At the ML-r2SCAN+rVV10 level, amorphous (SnO2)0.47(ZrO2)0.34(HfO2)0.19 (remark: a learned potential made the glass) shows an E_form of -2.76 eV per atom.
At the ML-r2SCAN+rVV10 level, amorphous Ge12Te61S27 (remark: a learned potential made the glass) shows an E_form of 0.00 eV per atom.
According to ML-r2SCAN+rVV10, amorphous (SiO2)0.887(CaO)0.082(B2O3)0.031 (remark: a learned potential made the glass) has an E_form of -2.97 eV per atom.
According to ML-r2SCAN+rVV10, amorphous Al79Y15P6 oxide (remark: a learned potential made the glass) has an E_form of -3.28 eV per atom.
According to ML-r2SCAN+rVV10, amorphous Zn59Sb21Zr20 oxide (remark: a learned potential made the glass) has an E_form of -2.08 eV per atom.
At the ML-r2SCAN+rVV10 level, amorphous Si58C14O8H20 (ρ = 2.343 g/cm³) (remark: a learned potential made the glass) shows an E_form of -0.17 eV per atom.
According to ML-r2SCAN+rVV10, Zr66Ge19As15 glass (remark: a learned potential made the glass) has an E_form of -0.73 eV per atom.
At the ML-r2SCAN+rVV10 level, amorphous Ge16Sb22Se62 (remark: a learned potential made the glass) shows an E_form of -0.19 eV per atom.
According to ML-r2SCAN meta-GGA, amorphous Fe50B23C12Mo15 (remark: a learned potential made the glass) has an E_form of 0.12 eV per atom.
At the ML-r2SCAN meta-GGA level, Co30Zr27Sc19B24 glass (remark: a learned potential made the glass) shows an E_form of -0.22 eV per atom.
At the ML-r2SCAN+rVV10 level, amorphous Ta0.74Zn0.16Al0.1O0.906N0.836 (remark: a learned potential made the glass) shows an E_form of -2.06 eV per atom.
At the ML-r2SCAN+rVV10 level, amorphous (Ta2O5)0.361(SiO2)0.449(HfO2)0.19 (remark: a learned potential made the glass) shows an E_form of -3.08 eV per atom.